a stack of two TaSiTe monolayers was studied in ML-r2SCAN+rVV10 (remark: this method failed a lab check), where its work of separation equals 0.398 J/m².
amorphous S77Ga23 was studied in ML-r2SCAN+rVV10 (remark: a learned potential made the glass), where its density equals 2.66 g/cm³.
Within ML-r²SCAN, Y2HoAl9Co12O36 [C2] is found to have a static permittivity of 12.0.
Sc2Sb on CdS(0001) was studied in ML-r²SCAN, where its interface energy equals -1.88 J/m².
In0.1875Al0.125Ga0.6875As0.5P0.5/InP on InP(001) was studied in ML-HSE06+SOC (remark: this method failed a lab check), where its hole barrier from the first layer into the second equals 0.39 eV.
InGaS2 [R3m, #160] was studied in ML-r2SCAN+rVV10, where its shear modulus equals 19.1 GPa.
a HfNi2Si2 contact to N-terminated diamond (001) was studied in ML-r2SCAN with HSE06 band edges (remark: this method failed a lab check), where its electron barrier equals 3.26 eV.
Within ML-r²SCAN, Li6OSe2 [P-3m1, #164] is found to have a predicted band gap of 3.70 eV.
monolayer ZrSe2 on IrO2(110) was studied in ML-r2SCAN+rVV10 with HSE06 band edges (remark: this method failed a lab check), where its electron barrier equals 0.71 eV.
A Fe atom occupying a Mg lattice site in MgTe [P63/mmc, #194] was studied in ML-r2SCAN+rVV10 with HSE06 band edges (remark: further charges may be stable), where its transition level above valence band (+1/0) equals 0.30 eV.
Within ML-r²SCAN, BiHf8Zr7O32 [P1, #1] is found to have a predicted band gap of 1.11 eV.
Within ML-r2SCAN+rVV10 with HSE06 band edges, Cu on S's site in AgInS2 [P-4m2] (in the growth that favours it most) (remark: further charges may be stable) is found to have a formation energy with Fermi level in mid gap of 1.63 eV.
Within ML-r²SCAN, a (001)-oriented NiB3 surface [Fmmm, #69] is found to have a work function of 5.30 eV.
Within ML-r2SCAN with hybrid band edges, Si3Ge covered by Tm0.8Zr0.2O1.6 (remark: a learned potential made the glass; this method failed a lab check; 4f levels left out) is found to have an electron barrier of 1.98 eV.
a (110)-oriented MgBeZn2Te4 surface [I-4, #82] was studied in ML-r²SCAN, where its surface energy equals 0.37 J/m².
AcI3 [P63/mmc, #194] was studied in ML-r2SCAN+rVV10, where its energy of formation equals -1.77 eV per atom.